Surrogate-model predictions

ZrSiO4 (I41/amd), As migration by the interstitial mechanism, zircon-type, charge +3 / surrogate HSE06 / migration barrier: 1.31 eV
sinoite (disilicon dinitride oxide), complex of Si-site Be and a H interstitial (Be(Si)–H(i)) / ML-predicted HSE06 (remark: shallow levels aren't counted) / ε(+1/0) − E_v: 0.18 eV
cubic scandium oxide (Ia-3, no. 206), complex of Sc-site Lu and a Cr interstitial (Lu(Sc)–Cr(i)) / ML-estimated HSE06 / E_b for neutral defects (isolated defects minus complex): 0.16 eV
monoclinic IGZO (P2/m, no. 10), complex of Ga-site Al and Zn-site Sc (Al(Ga)–Sc(Zn)), an ordered alloy / ML-HSE06 / E_b for Al(Ga)^0 + Sc(Zn)^+1 ⇌ (Al(Ga)-Sc(Zn))^+1 (isolated defects minus complex): 0.04 eV